Surrogate-model predictions for real and hypothetical materials (not calculations):

ML-r2SCANh run on La₃InSn₄O₁₄ (I222, orthorhombic) finished: energy of formation = -2.56 eV per atom
ML-r2SCAN+rVV10 run on melt-quenched amorphous (Al₂O₃)₀.₃₃₈(HfO₂)₀.₄₉₆(Sc₂O₃)₀.₁₆₅ (remark: a learned potential made the glass) finished: formation energy = -3.54 eV/atom
ML-r2SCAN with HSE06 band edges run on TeSiS4 (Pm), P on Si's site, in the growth that favours it most (remark: further charges may be stable) finished: formation energy with Fermi level in mid gap = 0.44 eV
ML-r2SCAN run on Sr2YBiSe5 (P4/mmm), (201) surface finished: surface energy = 0.41 J/m²
ML-r2SCAN+rVV10 with HSE06 band edges run on single-layer platinum diselenide contacted by titanium nitride (110) (remark: this method failed a lab check) finished: electron barrier = 0.80 eV
ML-r2SCAN run on Lu6Zn3WC3O21 (P21/m) finished: hole mass = 6.4 m_e
ML-r2SCAN run on GaTaO₄ (Pbcn, orthorhombic), Va_O× defect, O-rich growth conditions finished: defect formation energy = 5.54 eV
ML-r2SCAN run on Mo₅Ir₁₅Os₂Ru₂ (R-3m, rhombohedral) finished: energy of formation = -0.22 eV per atom
an ML model of the study of adsorption in HSE06 (starting from r2SCAN's structures) run on Rh₂Be₂Zn (110) surface (I4/mmm, tetragonal) finished: adsorption energy of S by HSE06 = -1.73 eV
ML-HSE06 run on melt-quenched amorphous Si₀.₄Sr₀.₃₁Sc₀.₂₁Ti₀.₀₈O₁.₀₀₁N₀.₃₈₉ (remark: a learned potential made the glass) finished: estimated gap with tail states = 3.75 eV
ML-r2SCAN on a learned potential's paths run on Ru₂MnAl (Fm-3m, cubic), Ru interstitial migration, path: the easiest finished: migration barrier = 0.58 eV
ML-r2SCAN run on BaSr₄MoN₄ (I4/mcm, tetragonal) finished: plasma frequency = 1.20 eV
ML-r2SCAN+rVV10 run on Mg3CaSb8 (C222), temperature: 300 finished: mean lattice thermal conductivity with one isotope of each element at 300 K by the Boltzmann equation in r2SCAN = 1.57 W/(m K)
ML-r2SCAN run on NiIrCu2 (P4mm) finished: plasma frequency = 5.11 eV
ML-r2SCAN run on Al₃Be/zirconia gate stack, with 7 O/nm² at the interface (remark: a learned potential made the glass) finished: unrelaxed work of separation = 3.61 J/m²
ML-RPBE run on Sr₂Cu₄As₂Se (114) surface (I-4m2, tetragonal) finished: adsorption energy of H by RPBE = -0.02 eV